# Properties predicted by machine learning for possibly hypothetical materials (not simulated directly)

amorphous Sc16.3Si14.1Ta7.6O42.8N19.2; ML-HSE06 (remark: a learned potential made the glass); predicted band gap including tail states: 3.84 eV
amorphous germanium-antimony-selenium (6 at.% Ge, 28 at.% Sb and 66 at.% Se); ML-HSE06 (remark: a learned potential made the glass); predicted bandgap without tail states: 1.77 eV
amorphous La25.6Si15.7O36.4N22.3; ML-HSE06 (remark: a learned potential made the glass); predicted band gap including tail states: 3.76 eV
amorphous La21Si14.6Y4.9O42.9N16.7; ML-r2SCAN (remark: a learned potential made the glass); predicted band gap including tail states: 3.09 eV
amorphous germanium-arsenic-antimony-tellurium (7 at.% Ge, 66 at.% As, 18 at.% Sb and 9 at.% Te); ML-r2SCAN+D3 (remark: a learned potential made the glass); predicted bandgap without tail states: 1.15 eV
amorphous La25Si10.2Y2.7O62; ML-HSE06 (remark: a learned potential made the glass); predicted band gap including tail states: 5.29 eV
amorphous Sb6Si9Te85; ML-r2SCAN+D3 (remark: a learned potential made the glass); predicted bandgap without tail states: 0.93 eV
amorphous germanium-silicon-selenium (42 at.% Ge, 19 at.% Si and 39 at.% Se); ML-HSE06 (remark: a learned potential made the glass); predicted bandgap without tail states: 1.76 eV